| formula | space group | method | birefringence at long wavelengths |
|---|---|---|---|
| orthorhombic Sr2RaNa3OSb2 | Amm2 | ML-r2SCAN shifted to the HSE06 gap + SOC | 0.104 |
| RbCeTiSe4 | P21/m | ML-r2SCAN+rVV10 shifted to the HSE06 gap | 0.147 |
| triclinic NiKHAs2O7 | P-1 | ML-r2SCAN+U shifted to the HSE06 gap | 0.054 |
| monoclinic CsAuTe2O8 | C2/c | ML-r2SCAN shifted to the HSE06 gap | 0.188 |
| rhombohedral CoNaLi2Br6 | R-3 | ML-r2SCAN+rVV10 shifted to the HSE06 gap | 0.029 |
| monoclinic Cd2CaRb2Te4 | C2/m | ML-r2SCAN+rVV10 shifted to the HSE06 gap | 0.073 |
| orthorhombic CoBeF4 | C2221 | ML-r2SCAN+U+rVV10 shifted to the HSE06 gap | 0.0120 |
| trigonal FeCuLiF6 | P321 | ML-r2SCAN+U shifted to the HSE06 gap | 0.0257 |
| monoclinic VAgBaO4 | P21/m | ML-r2SCAN shifted to the HSE06 gap | 0.072 |
| triclinic Ag2InAlTe3S | P-1 | ML-r2SCAN+rVV10 shifted to the HSE06 gap | 0.114 |
| trigonal BiN5H12OF3 | P-3 | ML-r2SCAN+rVV10 shifted to the HSE06 gap | 0.0245 |
| triclinic Bi2Sn2GaLuO10 | P-1 | ML-r2SCAN shifted to the HSE06 gap | 0.043 |